| Crystal | Symmetry | System | Functional | Remark | Result |
|---|---|---|---|---|---|
| non-crystalline HfO₂-Y₂O₃-P₂O₅ (26.3 mol% Y₂O₃ and 5.3 mol% P₂O₅, balance HfO₂) | - | - | ML-r2SCAN with HSE06's shift | a learned potential made the glass; this method failed a lab check | predicted E_Tauc 5.57 eV |
| Zr₃O₃N₂ | Cm | N interstitial (Nᵢ) | ML-r2SCAN with HSE06 band edges | further charges may be stable | (+/0) thermodynamic transition level above the valence band edge 1.44 eV |
| SnO (001) (P4/nmm) on a HfO₂ (010) (Pbca) substrate | - | - | ML-r2SCAN+rVV10 | this method failed a lab check | work of separation per unit area 0.64 J/m² |
| CuAl₂–AlAs (001) interface | - | - | ML-r2SCAN with HSE06 band edges | this method failed a lab check | n-type SBH 0.85 eV |
| BiAlO₃ | R3̄ | - | ML-HSE06 | - | high-frequency dielectric constant 3.73 |
| KSbO₂ | C2/c | (111̄) surface, from the bulk band edges | ML-HSE06 | - | ionization potential 4.65 eV |
| Mn7Ge | I4mm | - | ML-r2SCAN | - | bare plasma frequency ωpl 3.04 eV |
| Rb₃LaF₆ | P2₁/c | - | ML-G0W0 with spin-orbit coupling | - | predicted band-gap energy 10.55 eV |
| non-crystalline Si₀.₆₉Mg₀.₃₁O₁.₀₅N₀.₄₃ | - | - | ML-r2SCAN | a learned potential made the glass | formation energy -2.32 eV atom⁻¹ |
| MoNi₂Au | I4mm | - | ML-r2SCAN | - | predicted band-gap energy 0.00 eV |
| HfFeB3 | Cmcm | - | ML-r2SCAN | - | bare plasma frequency ωpl 2.34 eV |
| Ta | P63/mmc | dilute Ba solute | ML-r2SCAN | - | enthalpy of dissolution of the solute from its elemental form 5.08 eV |
| Rb₂HgO₂ | C2/c | - | ML-G0W0 with spin-orbit coupling | - | predicted band-gap energy 4.19 eV |
| Sn₄H₃ | Pm3̄m | - | ML-LDA | - | shear modulus of elasticity 13.8 GPa |
| In₀.₁₂₅Al₀.₁₈₇₅Ga₀.₆₈₇₅As/Sn₀.₀₆₂₅Si₀.₉₃₇₅ interface grown on Ge(001) | - | - | ML-HSE06 + spin-orbit coupling | this method failed a lab check | Ec(Si₀.₉₃₇₅Sn₀.₀₆₂₅) - Ec(In₀.₁₂₅Al₀.₁₈₇₅Ga₀.₆₈₇₅As) -0.56 eV |
| Ho5In3Al | P63/mcm | (10-10) surface | ML-r2SCAN | - | surface energy σ 1.12 J/m² |